ML-r2SCAN+rVV10 predicts that Pnma GeSe(100) on R-3m RbDyO2(10-14) (remark: this method failed a lab check) has an ideal work of separation (W_sep) of 0.63 J/m2.

ML-r2SCAN gives orthorhombic Cu4LaSi2 [Cmmm] a plasma frequency ωp of 5.77 eV.

ML-r2SCAN predicts that the (031) surface of Ta7Hf8PbC16 [P-1] has a specific surface energy of 1.51 J/m2.

ML-PBEsol predicts that orthorhombic Fe2Mn [Cmmm] has an electron-phonon resistivity at 300 K of 25.2 micro-ohm cm.

ML-r2SCAN+rVV10 gives a neutral P vacancy in Ba2Mg3Zn2CuP9 [P-1] (P-rich) a formation energy E_f of 1.45 eV.

ML-r2SCAN gives the rhombohedral CMg2Sc2(10-14) surface [R-3m] a vacuum work function of 3.32 eV.

ML-r2SCAN+rVV10 gives the trigonal PtSe2(0001)/orthorhombic RuP2(010) interface (remark: this method failed a lab check) an ideal work of separation (W_sep) of 0.54 J/m2.

ML-r2SCAN+rVV10 gives Im-3m Mo(100) on P4/nmm LaSF(001), fit 2 (remark: this method failed a lab check) an ideal work of separation (W_sep) of 1.94 J/m2.

ML-r2SCAN+rVV10 predicts that the orthorhombic IrSi(011)/orthorhombic YGe3(001) interface (remark: this method failed a lab check) has an ideal work of separation (W_sep) of 2.29 J/m2.

ML-r2SCAN gives a neutral vacant Zn site in tetragonal Cu2GeSe4Zn [I-42m] (in the zinc-rich limit) a formation energy E_f of 1.39 eV.

ML-r2SCAN+rVV10 gives RbMnP2S7 [C2] a plasma frequency ωp of 0.69 eV.

ML-r2SCAN predicts that tetragonal Ge2MgRhSr [I-4m2] has a plasma frequency ωp of 3.96 eV.

ML-r2SCAN+rVV10 gives Cu(111) on rock salt-type SrO(110) (remark: this method failed a lab check) a separation work of 1.26 J/m2.

ML-r2SCAN+rVV10 predicts that trigonal AgHf2InS6 [P-31m] has an estimated band-gap energy of 1.07 eV.

ML-r2SCAN with HSE06's shift gives amorphous Al54Si46 oxynitride with 15% N (remark: a learned potential made the glass; this method failed a lab check) an estimated Tauc optical gap of 5.70 eV.

ML-r2SCAN gives amorphous In79Al11Ga10 oxide (remark: a learned potential made the glass) a dielectric constant κ (static) of 15.0.